These calculated values have been blurred a little, so none is exact.

Density functional theory with approximate HSE06 hybrid DFT puts the migration barrier (along [0 0 1]) for V<sub>O</sub>-mediated F<sub>O</sub> diffusion in polar orthorhombic hafnium(IV) oxide (q = +1) (remark: At the highest saddle the closed shell isn't the lowest electronic state; If the spin changes on the way, to 2 unpaired electrons, the barrier in r2SCAN could be as low as 2.42 eV; If the spin changes on the way, to 2 unpaired electrons, the barrier in HSE06 could be as low as 2.57 eV; In r2SCAN, in the smaller cell, this record's own spin lies at only 1.73 eV at the highest saddle of the path with 2 unpaired electrons) at about 2.82 eV.
Going by approximate r2SCAN meta-GGA, the migration barrier (along [0 1 0]) for Cr migration by the interstitial mechanism in Al2O3 (C2/m, θ-phase, charge 0, unpaired electrons: 4) should be about 0.2 eV.
For the migration barrier (within the (0 0 1) plane) of diffusion of interstitial O in 4H-carborundum (q = -2), approximate r2SCAN meta-GGA yields 3.04 eV.
Approximate HSE06 hybrid DFT migration barrier (in all three dimensions) for V<sub>S</sub>-mediated O<sub>S</sub> diffusion in zincblende zinc monosulfide (q = +2): 2.08 eV.
Here the migration barrier (along [1 0 0]) for diffusion of interstitial S in ordered ferroelectric hafnium zirconate (q = +2) is given by approximate r2SCAN meta-GGA as about 1.03 eV.
In the case of V<sub>Se</sub>-mediated S<sub>Se</sub> diffusion in bulk 2H-tungsten(IV) selenide (q = 0), the migration barrier (within the (0 0 1) plane) from approximate HSE06 hybrid DFT is about 3.24 eV.
The migration barrier (within the (0 0 1) plane) that approximate r2SCAN meta-GGA assigns to diffusion of interstitial Au in aluminium nitride (q = +1) is about 1.2 eV.
Evaluating the migration barrier (within the (0 0 1) plane) for Zr migration by the vacancy mechanism in YOF (R-3m, rhombohedral, on Y's site, paired with a vacancy of Y, charge -2) (remark: In r2SCAN the search met a form with two or more host atoms on other elements' sites, 3.0 eV under the path's top) with approximate r2SCAN meta-GGA gives 3.6 eV.
